Estimated by a model fitted to DFT

Within ML-r2SCAN+rVV10, VP(10$\bar{1}$0)/VTc(111) is found to have an ideal work of separation (W$_{sep}$) of 4.22 J/m2.

a film of Sc(0001) on C49-structured TiSi$_2$(001) was studied in ML-r2SCAN+rVV10 (remark: this method has passed no lab check, and failed one on pairs that react), where its separation work equals 3.53 J/m2.

R3m NiS(11-20) on I4/mmm Sr2ZnN2(001) was studied in ML-r2SCAN+rVV10 (remark: this method failed a lab check: work of separation), where its ideal work of separation (W$_{sep}$) equals 1.12 J/m2.

MoSi$_2$(001)/orthorhombic BiVO$_4$(010) was studied in ML-r2SCAN+rVV10 (remark: this method failed a lab check: work of separation), where its ideal work of separation (W$_{sep}$) equals 1.87 J/m2.

Cu(110)/TaSi$_2$(10$\bar{1}$0) was studied in ML-r2SCAN+rVV10, where its ideal work of separation (W$_{sep}$) equals 3.34 J/m2.

Within ML-r2SCAN+rVV10, Zr(10$\bar{1}$0)/ZrGe$_2$(010) is found to have an ideal work of separation (W$_{sep}$) of 3.96 J/m2.

I4/m Ti5Te4(100) on Pnma ZrGe(001) was studied in ML-r2SCAN+rVV10, where its ideal work of separation (W$_{sep}$) equals 0.93 J/m2.

Ti$_2$Se(010)/Os(10$\bar{1}$1) was studied in ML-r2SCAN+rVV10, where its ideal work of separation (W$_{sep}$) equals 4.62 J/m2.